# Neural-network predictions for possibly hypothetical materials

We ran ML-r2SCAN+rVV10 on amorphous Al oxynitride with 8% N (remark: a learned potential made the glass) and found that its formation energy is -3.04 eV/atom. We ran ML-r2SCAN+rVV10 on a-La–Al–Ta–O (19.1 at.% La, 14.5 at.% Al, 4.6 at.% Ta and 61.8 at.% O) (remark: a learned potential made the glass) and found that its formation energy is -3.51 eV/atom. We ran ML-r2SCAN+rVV10 on amorphous Se46In34W20 oxide (remark: a learned potential made the glass) and found that its formation energy is -1.66 eV/atom. When MnTiB metallic glass (atomic ratio Mn:Ti:B = 71:20:9) is calculated with ML-r2SCAN meta-GGA (remark: a learned potential made the glass), the formation energy is 0.12 eV/atom. We ran ML-r2SCAN+rVV10 on a-GeSbSe (atomic ratio Ge:Sb:Se = 48:33:19) (remark: a learned potential made the glass) and found that its formation energy is 0.07 eV/atom. When a-Mg–Hf–W–O (15.5 at.% Mg, 10.2 at.% Hf, 9.5 at.% W and 64.7 at.% O) is calculated with ML-r2SCAN+rVV10 (remark: a learned potential made the glass), the formation energy is -2.93 eV/atom. When a-Zn–In–Sn–O (28.9 at.% Zn, 13.1 at.% In, 3.2 at.% Sn and 54.9 at.% O) is calculated with ML-r2SCAN+rVV10 (remark: a learned potential made the glass), the formation energy is -1.63 eV/atom. We ran ML-r2SCAN+rVV10 on a-SiN:H (67 at.% Si, 10 at.% N and 23 at.% H, density 2.044 g/cm³) (remark: a learned potential made the glass) and found that its formation energy is 0.03 eV/atom. When amorphous Sn64Ga30In6 oxide is calculated with ML-r2SCAN+rVV10 (remark: a learned potential made the glass), the formation energy is -1.81 eV/atom. When CoHfB metallic glass (atomic ratio Co:Hf:B = 81:14:5) is calculated with ML-r2SCAN meta-GGA (remark: a learned potential made the glass), the formation energy is -0.02 eV/atom. We ran ML-r2SCAN+rVV10 on a-Hf–Mg–Ti–O (24.4 at.% Hf, 6 at.% Mg, 4.9 at.% Ti and 64.7 at.% O) (remark: a learned potential made the glass) and found that its formation energy is -3.59 eV/atom. We ran ML-r2SCAN+rVV10 on amorphous Si54H23W23 at 2.170 g/cm³ (remark: a learned potential made the glass) and found that its formation energy is 0.21 eV/atom. We ran ML-r2SCAN+rVV10 on a-Zn₃₈.₂In₆.₆Sn₂.₄O₅₂.₈ (remark: a learned potential made the glass) and found that its formation energy is -1.59 eV/atom. We ran ML-r2SCAN meta-GGA on a-FeZrBP (atomic ratio Fe:Zr:B:P = 46:6:21:27) (remark: a learned potential made the glass) and found that its formation energy is -0.17 eV/atom. When amorphous Li43In43K14 oxide is calculated with ML-r2SCAN+rVV10 (remark: a learned potential made the glass), the formation energy is -1.92 eV/atom. When a-GeTeS (atomic ratio Ge:Te:S = 33:34:33) is calculated with ML-r2SCAN+rVV10 (remark: a learned potential made the glass), the formation energy is -0.11 eV/atom. When amorphous Lu54Hf34Si12 oxynitride with 62% N is calculated with ML-r2SCAN+rVV10 (remark: a learned potential made the glass), the formation energy is -2.37 eV/atom. We ran ML-r2SCAN+rVV10 on a-Te–Sr–O (30.1 at.% Te, 4.9 at.% Sr and 65 at.% O) (remark: a learned potential made the glass) and found that its formation energy is -1.34 eV/atom. We ran ML-r2SCAN+rVV10 on a-SiAsTe (atomic ratio Si:As:Te = 37:21:42) (remark: a learned potential made the glass) and found that its formation energy is 0.06 eV/atom. When a-Al–La–Ca–O (28.3 at.% Al, 9.7 at.% La, 2.4 at.% Ca and 59.5 at.% O) is calculated with ML-r2SCAN+rVV10 (remark: a learned potential made the glass), the formation energy is -3.38 eV/atom. When a-AuPC (atomic ratio Au:P:C = 17:19:64) is calculated with ML-r2SCAN meta-GGA (remark: a learned potential made the glass), the formation energy is 0.17 eV/atom. When NbB metallic glass (atomic ratio Nb:B = 76:24) is calculated with ML-r2SCAN meta-GGA (remark: a learned potential made the glass), the formation energy is -0.10 eV/atom. When a-Al–P–La–O (20.5 at.% Al, 8.4 at.% P, 7.7 at.% La and 63.4 at.% O) is calculated with ML-r2SCAN+rVV10 (remark: a learned potential made the glass), the formation energy is -3.20 eV/atom. When a-B–P–O (35.7 at.% B, 3.1 at.% P and 61.2 at.% O) is calculated with ML-r2SCAN+rVV10 (remark: a learned potential made the glass), the formation energy is -2.53 eV/atom. When amorphous Al91Zr9 at 2.264 g/cm³ is calculated with ML-r2SCAN+rVV10 (remark: a learned potential made the glass), the formation energy is 0.06 eV/atom. We ran ML-r2SCAN+rVV10 on amorphous Zr67Nb26Zn7 oxide (remark: a learned potential made the glass) and found that its formation energy is -3.33 eV/atom. When Co-B-P amorphous alloy (11 at.% B and 4 at.% P, balance Co) is calculated with ML-r2SCAN meta-GGA (remark: a learned potential made the glass), the formation energy is 0.04 eV/atom. We ran ML-r2SCAN+rVV10 on amorphous Hf53Sr29Al11Ba7 oxide (remark: a learned potential made the glass) and found that its formation energy is -3.55 eV/atom. When a-Si–Hf–Ti–P–O (19 at.% Si, 6.6 at.% Hf, 4.3 at.% Ti, 3 at.% P and 67.2 at.% O) is calculated with ML-r2SCAN+rVV10 (remark: a learned potential made the glass), the formation energy is -3.09 eV/atom. When a-Sr–Ta–O (26.3 at.% Sr, 13.5 at.% Ta and 60.2 at.% O) is calculated with ML-r2SCAN+rVV10 (remark: a learned potential made the glass), the formation energy is -3.23 eV/atom. When a-Hf–Ti–Bi–O (18.7 at.% Hf, 10.9 at.% Ti, 4.4 at.% Bi and 65.9 at.% O) is calculated with ML-r2SCAN+rVV10 (remark: a learned potential made the glass), the formation energy is -3.35 eV/atom. We ran ML-r2SCAN+rVV10 on a-SnGe (atomic ratio Sn:Ge = 14:86) (remark: a learned potential made the glass) and found that its formation energy is 0.18 eV/atom.